Estimates, from a fitted model

ML-estimated refractive index:
Br1 Li1 O3: 1.7
F7 Nb1 Sn1: 1.7
Br4 Cu1 H8 N2: 1.8
Ca0.85Ba0.15F2: 1.4
H8SeCl6N2: 1.8
cubic Pr4 S12 Si3 [I-43d, No. 220]: 2.5
Cd0.05Pb0.95F2: 1.8
Cr2 O12 S3 Tl2: 1.8